Surrogate-model predictions

crystal & symmetry & system & functional & remark & result \\
\hline
α-Al2O3 & - & complex of Sn incorporated on the Al sublattice and F at an interstitial site (Sn_Al–F_i) & ML-estimated DFT-HSE06 & shallow levels aren't counted & transition level above valence band (0/-2) 6.14 eV \\
GaN & P63mc & Na migration by the vacancy mechanism, wurtzite, on Ga's site, paired with a vacancy of Ga, charge -5 & ML-DFT-r2SCAN & - & migration barrier 2.24 eV \\
diamond cubic Si & Fd-3m, no. 227 & complex of substitutional Y and N at an interstitial site (Y_Si–N_i) & ML-DFT-HSE06 & - & binding energy (positive if they attract) (Fermi level at mid-gap) 1.39 eV \\
ZrN & Fm-3m & Li migration by the vacancy mechanism, rock-salt, on Zr's site, paired with a vacancy of Zr & ML-estimated DFT-r2SCAN & - & migration barrier 3 eV \\
3C-SiC & - & diffusion of the Cu_Si-V_Si complex, doubly positive & ML-estimated DFT-r2SCAN & - & migration barrier 4.74 eV \\
low quartz (SiO2) & - & complex of Y incorporated on the Si sublattice and F at an interstitial site (Y_Si–F_i) & estimated DFT-HSE06 & - & binding energy (positive if they attract) (between neutral defects) 1.78 eV \\
β-Ga2O3 & - & complex of Fe incorporated on the Ga sublattice and Cl at an interstitial site (Fe_Ga–Cl_i) & estimated DFT-HSE06 & shallow levels aren't counted & transition level below conduction band (-1/-2) 0.09 eV \\
2H-MoS2 & P6_3/mmc, no. 194 & complex of C incorporated on the S sublattice and Na incorporated on the Mo sublattice (CS–NaMo) & surrogate DFT-HSE06 & - & binding energy (positive if they attract) (C_S(-1) + Na_Mo(-1) → C_S–Na_Mo(-2)) 0.97 eV \\
hexagonal BN & - & complex of C incorporated on the B sublattice and Mg incorporated on the B sublattice (CB–MgB) & ML-predicted DFT-HSE06 & - & binding energy (positive if they attract) (C_B(0) + Mg_B(-1) → C_B–Mg_B(-1)) 0.66 eV \\
monoclinic HfO2 & - & complex of Re incorporated on the Hf sublattice and Si incorporated on the Hf sublattice (ReHf–SiHf) & ML-estimated DFT-HSE06 & - & binding energy (positive if they attract) (Re_Hf(-1) + Si_Hf(-1) → Re_Hf–Si_Hf(-2)) 0.16 eV \\
zircon-type ZrSiO4 & - & complex of C incorporated on the Zr sublattice and Y incorporated on the Zr sublattice (CZr–YZr) & surrogate DFT-HSE06 & - & binding energy (positive if they attract) (between neutral defects) 1.18 eV \\
diamond (C) & - & complex of substitutional Cl and interstitial C (Cl_C–C_i) & estimated DFT-HSE06 & - & binding energy (positive if they attract) (Cl_C(0) + C_i(0) → Cl_C–C_i(0)) 6.18 eV \\
monoclinic ZrO2 & - & complex of As incorporated on the O sublattice and Cu incorporated on the Zr sublattice (AsO–CuZr) & ML-DFT-HSE06 & shallow levels aren't counted & transition level above valence band (-2/-3) 3.36 eV \\
CuAu-type In0.5Ga0.5As & - & complex of Se incorporated on the As sublattice and Cl at an interstitial site (Se_As–Cl_i), alloy with ordered site occupancy & ML-estimated DFT-HSE06 & - & binding energy (positive if they attract) (Se_As(+1) + Cl_i(-1) → Se_As–Cl_i(0)) 0.54 eV \\
bcc W & - & diffusion of the Sb_W-V_W complex & surrogate DFT-r2SCAN & - & migration barrier 2.31 eV \\
orthorhombic Si2N2O & Cmc2_1, no. 36 & complex of Sr incorporated on the Si sublattice and a Si-site vacancy (SrSi–VSi) & estimated DFT-HSE06 & shallow levels aren't counted & transition level above valence band (0/-1) 2.42 eV \\
wurtzite ZnO & P6_3mc, no. 186 & complex of Mo incorporated on the Zn sublattice and Na at an interstitial site (Mo_Zn–Na_i) & ML-DFT-HSE06 & shallow levels aren't counted & transition level above valence band (+4/+3) 0.46 eV \\
GaP & F-43m & Mn migration by the interstitial mechanism, zinc-blende, charge 0 & ML-estimated DFT-HSE06 & - & migration barrier 0.52 eV \\
α-quartz GeO2 & - & diffusion of interstitial P, singly positive & ML-DFT-HSE06 & - & migration barrier 1.36 eV \\
zinc-blende AlAs & F-43m, no. 216 & complex of an As-site vacancy and interstitial Al (V_As–Al_i) & surrogate DFT-HSE06 & shallow levels aren't counted & transition level above valence band (+2/+1) 1.14 eV \\
InGaZnO4 & P2/m & interstitial O next to interstitial Zn, an ordered alloy & ML-predicted DFT-HSE06 & shallow levels aren't counted & transition level above valence band (+3/+2) 0.11 eV \\
periclase (MgO) & - & complex of La incorporated on the Mg sublattice and an O-site vacancy (LaMg–VO) & surrogate DFT-HSE06 & shallow levels aren't counted & transition level above valence band (+1/0) 6.18 eV \\
GaSb & F-43m & Sc migration by the vacancy mechanism, zinc-blende, on Ga's site, paired with a vacancy of Ga, charge -1 & ML-DFT-r2SCAN & - & migration barrier 1.76 eV \\
monoclinic ordered Hf0.5Zr0.5O2 & Pc, no. 7 & complex of Ca incorporated on the Hf sublattice and K incorporated on the Zr sublattice (CaHf–KZr), alloy with ordered site occupancy & ML-DFT-HSE06 & shallow levels aren't counted & transition level above valence band (+2/+1) 0.43 eV \\